According to ML-r²SCAN with hybrid band edges, the 1L MoSe2/Sc0.9Ta0.1O1.6 interface (remark: a learned potential made the glass; this method failed a lab check) has a conduction band offset (CBO, barrier for electrons) of 2.17 eV.

At the ML-r²SCAN level, BGd (Cmcm) shows a predicted band gap of 0.00 eV.

According to ML-r²SCAN, MoO14Te4Y2 (P-1) has a hole effective mass m_h* of 4.1 m_0.

At the ML-r²SCAN+rVV10 level, Br8I6PbRb4Sr4 (I4/mmm) shows an electron effective mass of 0.82 m_0.

At the ML-r²SCAN+rVV10 level, the (011) surface of SrS3 (P21212) shows a surface formation energy of 0.47 J/m^2.

At the ML-r²SCAN+rVV10 level, Cs6Sb3Y (P2_1/m) (evaluated at temperature T = 300 K) shows an isotopically pure lattice thermal conductivity of 0.35 W/(m·K).

At the ML-r²SCAN level, AlCu2LaMg2O7 (Ima2) shows a B_0 of 145 GPa.

At the ML-r²SCAN level, Hf3Zr3W2N12 (P-31c) shows an optical permittivity ε_opt of 9.6.

At the ML-r²SCAN level, the (112) surface plane of KRb2SbSe4 (I-42m) shows an ionisation energy of 4.67 eV.

According to ML-r²SCAN, CuGaO (Cc) has a plasma frequency ω_p of 1.55 eV.

At the ML-r²SCAN level, the (100) surface plane of BaO5SiTi (C2/c) shows an ionisation energy of 6.07 eV.

At the ML-r²SCAN+U and HSE06 level, F6MgNa2Ni (C2/m) shows an optical permittivity ε_opt of 2.00.

According to ML-r²SCAN+rVV10 with HSE06 band edges, the cubic CdS(110)/GaF3(10-14) heterointerface has a valence band discontinuity ΔE_v (positive if higher in CdS) of 4.53 eV.

According to ML-r²SCAN+rVV10 with HSE06 band edges, a RuB2(100)/MgSb2O6(100) stack (remark: this method failed a lab check) has an n-type SBH of -0.10 eV.

At the ML model of a learned potential level, Ga–As–Te–S glass (4 at.% Ga, 57 at.% As, 19 at.% Te and 20 at.% S) shows a density ρ of 4.46 g/cm3.

According to ML-r²SCAN+rVV10 with HSE06 band edges, a Pd3Te2(010)/NaN3(11-20) stack, coincidence cell 2 (remark: this method failed a lab check) has an n-type SBH of 3.12 eV.